Surrogate-model predictions

## β-Ga2O3 [C2/m], K occupying one Ga site with the S_O substitutional defect as its nearest neighbour
ML-HSE06 results
fixed-charge binding energy for K_Ga(0) + S_O(+2) → K_Ga–S_O(+2): 3.53 eV

## 2H-MoS2, complex of a Ti_Mo substitution and substitutional Zr on the Mo sublattice
ML-predicted HSE06 results
E_B (neutral): 0.3 eV

## wurtzite GaN [P63mc], C on Ga's site next to Ti on Ga's site
surrogate HSE06 results
complex binding energy, C_Ga(+1) + Ti_Ga(0) → C_Ga–Ti_Ga(+1): 0.43 eV

## InGaZnO4 [P2/m], single Mg atom replacing Ga in the first coordination shell of one Be atom in an interstitial position, an ordered alloy
ML-HSE06 results
binding energy (positive if they attract) (Fermi level at the valence band's top): 0.61 eV

## rutile GeO2, complex of calcium in place of one germanium atom and a Cd_Ge substitution
surrogate HSE06 results
binding energy (positive if they attract) (Ca_Ge(-2) + Cd_Ge(-2) → Ca_Ge–Cd_Ge(-4)): -1.58 eV

## rhombohedral LaAlO3, nearest-neighbour configuration of Fe occupying one Al site and substitutional C on the O site
estimated HSE06 results
binding energy of the +3 complex: 1.08 eV

## m-HfO2, one C atom in place of a host Hf atom directly beside P occupying one O site
ML-HSE06 results
neutral binding energy: 2.78 eV

## monoclinic ZrO2 [P21/c], extra, interstitial F atom beside Na replacing a Zr atom
estimated HSE06 results
binding energy (positive if they attract) (Na_Zr(-1) + F_i(0) → Na_Zr–F_i(-1)): 1.48 eV

## alpha-Al2O3 [R-3c], nearest-neighbor pair of Mg on the Al site and substitutional Fe on the Al sublattice
ML-predicted HSE06 results
binding energy for Fe_Al(+2) + Mg_Al(0) → Fe_Al–Mg_Al(+2): 0.43 eV

## anatase TiO2 [I41/amd], yttrium in place of one titanium atom beside an iodine atom occupying an oxygen site
estimated HSE06 results
binding energy (positive if they attract) (I_O(+5) + Y_Ti(0) → I_O–Y_Ti(+5)): 0.35 eV

## c-In2O3, Ca substituting for In next to substitutional Zn on the In sublattice
estimated HSE06 results
reaction energy gain for Ca_In(0) + Zn_In(+1) → Ca_In–Zn_In(+1): 1.09 eV

## 4H-SiC [P63mc], nearest-neighbour configuration of an interstitial Fe atom and Mg on the Si sublattice
ML-predicted HSE06 results
energy released by the reaction Mg_Si(-1) + Fe_i(+1) → Mg_Si–Fe_i(0): 2.07 eV

## bixbyite Y2O3, substitutional B on the Y sublattice next to a H_i interstitial
ML-estimated HSE06 results
fixed-charge binding energy (q = +2): 0.74 eV

## 2H-AlN, P_N-Sr_Al complex
ML-estimated HSE06 results
binding energy (positive if they attract) (between neutral defects): 0.64 eV

## hexagonal La2O3, W on La's site next to interstitial N
estimated HSE06 results
binding energy (positive if they attract) (W_La(+3) + N_i(-1) → W_La–N_i(+2)): 1.65 eV

## zinc-blende InP [F-43m], As on In's site next to Si on In's site
ML-estimated HSE06 results
pair binding energy for a Fermi level at the valence band's top: -0.5 eV

## Ge-I, Be substituting for Ge immediately neighbouring one P atom in place of a host Ge atom
ML-predicted HSE06 results
binding energy of the neutral pair: 1.49 eV

## zinc-blende BN, cadmium on the boron site paired with chlorine at a nitrogen site
ML-HSE06 results
binding energy (positive if they attract) (Cd_B(-1) + Cl_N(0) → Cd_B–Cl_N(-1)): 1.22 eV

## rutile SnO2, Cd_Sn-Sn_O complex
ML-predicted HSE06 results
complex binding energy for total charge +5: 4.7 eV

## wurtzite ZnO, Si on Zn's site next to Ta on Zn's site
ML-estimated HSE06 results
energy gain upon Si_Zn(+2) + Ta_Zn(+2) → Si_Zn–Ta_Zn(+4): -1.68 eV

## C [Fd-3m], nearest-neighbor pair of a V_C vacancy and substitutional B on the C sublattice
ML-predicted HSE06 results
binding energy (positive if they attract) (between neutral defects): 3.88 eV

## hafnon, HfSiO4, La on Hf's site next to P on Hf's site
surrogate HSE06 results
energy gain upon La_Hf(-1) + P_Hf(-1) → La_Hf–P_Hf(-2): 0.1 eV

## HfZrO4 [Pc], single K atom replacing Zr immediately neighbouring interstitial O, an ordered alloy
estimated HSE06 results
binding energy (positive if they attract) (K_Zr(-3) + O_i(0) → K_Zr–O_i(-3)): 0.87 eV

## α-quartz SiO2, complex of Na substituting for Si and a vacancy on the O site
ML-estimated HSE06 results
defect-pair binding energy for Na_Si(+1) + v_O(+2) → Na_Si–v_O(+3): 2.26 eV